A fitted model's guesses for known or invented materials

K2PtS2(011)/RuSb2(101) heterointerface by ML-r²SCAN+rVV10 with HSE06 band edges => valence offset (film less substrate) -1.03 eV
triclinic GeSi15 (space group P1), (01-2) surface by ML-DFT-r2SCAN => surface energy 1.58 J/m²
monoclinic Ta2Y3Co8 intermetallic (space group C2/m), (11-1) surface by ML-RPBE => adsorption energy of H by RPBE -0.75 eV
monoclinic RaSrGe2B4O12 (space group Pc) by ML-DFT-r2SCAN => shear modulus 42.5 GPa
Bi2OS2(001)/TiO2(100) [P4_2/mnm] heterointerface by ML-r²SCAN+rVV10 with HSE06 band edges => valence offset (film less substrate) 2.37 eV
orthorhombic Nb3SeI3Br4 (space group Fdd2) by ML-DFT-r2SCAN => electronic permittivity by r2SCAN 6.93
amorphous Se66Ti34 oxide by ML-DFT-r2SCAN (remark: a learned potential made the glass) => static dielectric constant 14.5
monoclinic Y6Cr2Ti3O18 (yttrium chromium titanium oxide) (space group Cm) by ML-r²SCAN+U => estimated band gap 2.25 eV
rhombohedral Sr2Ni3Co intermetallic (space group R-3m) by ML-DFT-r2SCAN => formation energy 0.14 eV per atom
BL Nb2S by ML-r²SCAN+rVV10 (remark: this method failed a lab check) => work of separation 0.554 J/m²
In(101) on SrCl2(111) by ML-r²SCAN+rVV10 (remark: this method failed a lab check) => work of separation 0.27 J/m²
tetragonal Ga2TeSe2 (space group I4_1md), neutral Se monovacancy (VSe), under selenium-rich conditions by ML-DFT-r2SCAN => formation energy 2.43 eV